Machine-learning estimates, not calculations

formula & symmetry & system & functional & result \\
\hline
GeO2 & P42/mnm & Fe substituting Ge and migrating via a Ge vacancy in the 0 charge state, rutile & ML-estimated HSE06 & migration energy 3.02 eV \\
Al2O3 & C2/m & migration of interstitial Se, θ-phase, charge +2 & estimated r2SCAN & migration barrier 0.6 eV \\
3C-SiC & - & interstitial Hf atom, q = 0 & ML-r2SCAN & migration barrier 1.69 eV \\